crystal & symmetry & method & remark & result \\
\hline
K2PuMgTi2Br6Cl6 & P1 & ML-r2SCAN+U & - & me* 21 m_0 \\
amorphous Y51P26H23 & - & ML-r²SCAN & a learned potential made the glass & formation energy E_f -1.1 eV/atom \\
rhombohedral MgTiO3(0001) covered by rutile IrO2(100) & - & ML-r2SCAN+rVV10 with HSE06 band edges & this method failed a lab check & Schottky barrier to the conduction band 3.3 eV \\
Cs2KOI & Cmcm & ML-r2SCAN+rVV10 & - & me* 0.4 m_0 \\
glassy HfLaON (22.2 at.% Hf, 18.2 at.% La, 35.8 at.% O and 23.9 at.% N) & - & ML-r2SCAN with HSE06's shift & a learned potential made the glass; this method failed a lab check & estimated Tauc band gap 3.3 eV \\
orthorhombic InVO4(011) covered by hexagonal WN(10-12) & - & ML-r2SCAN+rVV10 with HSE06 band edges & this method failed a lab check & Schottky barrier to the conduction band 1.0 eV \\
glassy CaSiTaTiON (17.1 at.% Ca, 11.5 at.% Si, 9.2 at.% Ta, 2 at.% Ti, 46.3 at.% O and 13.8 at.% N) & - & an ML model of a learned potential & - & volumetric mass density 4.6 g/cc \\
RbYMgCl6 & P-31c & ML-r2SCAN+rVV10 & - & me* 5 m_0 \\
CaCoAgN & C2 & ML-r²SCAN & - & estimated energy band gap 0.0 eV \\
Ru(10-10)/single-layer GeS & - & ML-r2SCAN+rVV10 & - & unrelaxed separation energy per unit area 3.8 J m⁻² \\
Pb3Zr2TiO12(111) slab & P2/c & ML-r²SCAN & - & ionization potential (IP) 7.0 eV \\
bilayer Pt2SbTe2 & - & ML-r2SCAN+rVV10 & this method failed a lab check & work of adhesion 0.56 J m⁻² \\